Estimates from a network trained on simulations for materials that may not exist (not simulated directly)

Calculations on BaMgF4 (space group Cmc21) with ML-HSE06 yield an electronic part of the relative permittivity (ε$_{el}$) of 2.2.
With ML-r2SCAN+rVV10, we obtain for NaSm3CdBr12 (space group Cmme) (remark: 4f levels left out) an estimated band gap of 3.3 eV.